Surrogate-model predictions for possibly hypothetical materials:

ML-DFT (r2SCAN) gives the NbNi₃/4H-SiC(0001̄) interface a specific interface energy γ_i of 1.54 J/m2.
ML-DFT (r2SCAN) predicts that the NbPd₃/InAlAs₂(001) interface has a specific interface energy γ_i of 0.51 J/m2.